Machine-learning estimates, not calculations

Q: What does ML-r2SCAN+rVV10 give for an orthorhombic Ni2Ge(001)/cubic SrTiO3(100) junction (remark: this method failed a lab check: work of separation)?
A: The work of separation is 1.77 J/m².

Q: What does ML-r2SCAN+rVV10 give for an orthorhombic CaTi2O4(010)/rhombohedral B6P(0001) junction (remark: this method failed a lab check: work of separation)?
A: The work of separation is 3.54 J/m².

Task: estimate the ML-r2SCAN+rVV10 result for a cubic YP(100)/tetragonal TaMoN(001) junction.
Answer: work of separation 1.23 J/m²

Q: What does ML-r2SCAN+rVV10 give for a tetragonal Cr5B3(112)/β-WP2(010) junction?
A: The work of separation is 3.66 J/m².

Q: What does ML-r2SCAN+rVV10 give for an orthorhombic Ba2ZnSb2(011)/CdSb-type ZnAs(100) junction?
A: The work of separation is 0.84 J/m².

Task: estimate the ML-r2SCAN+rVV10 result for Al3Sc(111) on Mo2N(001) (anti-anatase structure) (remark: this method has passed no lab check, and failed one on pairs that react).
Answer: work of separation 3.06 J/m²

Q: What does ML-r2SCAN+rVV10 give for a hexagonal NbSi2(10-10)/tetragonal Nb4O5(100) junction?
A: The work of separation is 4.19 J/m².

Q: What does ML-r2SCAN+rVV10 give for a tetragonal W2B(001)/tetragonal SrMoO4(001) junction (remark: this method failed a lab check: work of separation)?
A: The work of separation is 1.82 J/m².

Task: estimate the ML-r2SCAN+rVV10 result for a CsCl-type TmTl(100)/B2 VTc(111) junction.
Answer: work of separation 3.6 J/m²

Task: estimate the ML-r2SCAN+rVV10 result for Im-3m Ta(110) on I-42d SiO2(100) (remark: this method failed a lab check: work of separation).
Answer: work of separation 2.75 J/m²

Q: What does ML-r2SCAN+rVV10 give for a tetragonal Ti2N(210)/cubic HfO2(111) junction (remark: this method failed a lab check: work of separation)?
A: The work of separation is 2.12 J/m².

Task: estimate the ML-r2SCAN+rVV10 result for a L12 Ni3Si(111)/rhombohedral Bi2Te3(0001) junction (remark: this method failed a lab check: work of separation).
Answer: work of separation 1.29 J/m²

Task: estimate the ML-r2SCAN+rVV10 result for a monoclinic SrGeO3(10-1)/SiO2(110) (I-42d) junction.
Answer: work of separation 1.85 J/m²

Task: estimate the ML-r2SCAN+rVV10 result for an orthorhombic PdGe(101)/trigonal Sc2C(10-10) junction.
Answer: work of separation 2.46 J/m²

Q: What does ML-r2SCAN+rVV10 give for a rhombohedral RbYS2(0001)/hexagonal CdS(10-10) junction?
A: The work of separation is 0.31 J/m².

Q: What does ML-r2SCAN+rVV10 give for a C40 NbGe2(0001)/cubic GeTe(110) junction (remark: this method failed a lab check: work of separation)?
A: The work of separation is 1.56 J/m².